Learned estimates of DFT results for known or invented materials (not simulated directly).

ML-r2SCAN meta-GGA run on Sc3Si5 on BAs(110) finished: energy per unit interface area = 0.37 J m-2
ML-r2SCAN+D4 run on GeAs4S7 in P-3m1, no. 164 finished: predicted Eg = 0.75 eV
ML-r2SCAN meta-GGA run on In8Ag2IrRh(112) surface in I4/mcm, no. 140 finished: work function φ = 4.09 eV
ML-r2SCAN+rVV10 run on TiN(001) deposited on Ti-ended Mn5Si3-type Ti5Si3(10−11) (remark: this method failed a lab check) finished: work of separation W_sep = 2.15 J m-2
ML-r2SCAN meta-GGA run on K3YbTl3As2PO12 in P-1, no. 2 finished: effective hole mass = 8.3 m₀
ML-HSE06+SOC run on In0.625Ga0.375As/Al0.25Ga0.75As0.875P0.125 on GaAs0.5P0.5(001) (remark: this method failed a lab check) finished: Ec(Al0.25Ga0.75As0.875P0.125) - Ec(In0.625Ga0.375As) = 0.73 eV
ML-HSE06 hybrid DFT run on LuRhO4 in P2/c, no. 13, substitutional vanadium on the Rh site (remark: further charges may be stable) finished: charge-state transition level (+1/0) referenced to the VBM = 0.56 eV
ML-r2SCAN+rVV10 run on KBaHgBi(110) surface in F-43m, no. 216 finished: specific surface energy = 0.48 J m-2
ML-r2SCAN+rVV10 run on CuGa3P2Te2 in P-4m2, no. 115 finished: effective hole mass = 0.43 m₀
ML-r2SCAN+rVV10 run on two-layer PdTe3 slab (remark: this method failed a lab check) finished: ideal work of separation = 0.568 J m-2
ML-r2SCAN meta-GGA run on crystalline Ta3NbN4 electrode on HfO2, with 7 interfacial O atoms per nm² (remark: a learned potential made the glass; this method failed a lab check) finished: effective metal work function = 5.18 eV
ML-r2SCAN+rVV10 run on TaTe glass (atomic ratio Ta:Te = 49:51) (remark: a learned potential made the glass) finished: Young's modulus of elasticity = 45.1 GPa
ML-r2SCAN with HSE06 band edges run on Mg2SeS in P3m1, no. 156, substitutional O on the Se site, under the most favorable growth conditions for the defect (remark: further charges may be stable) finished: defect formation enthalpy with the Fermi energy at midgap = 1.15 eV
ML-r2SCAN meta-GGA run on HfPt3 on H-terminated diamond(001) finished: energy per unit interface area = 2.17 J m-2
ML-r2SCAN meta-GGA run on In3Pt electrode on ZrO2 (remark: a learned potential made the glass) finished: work per unit area to separate the interface without relaxation = 0.53 J m-2
ML-r2SCAN meta-GGA run on Mg2NiCr3S8 in R-3m, no. 166 finished: E_form = -1.08 eV/atom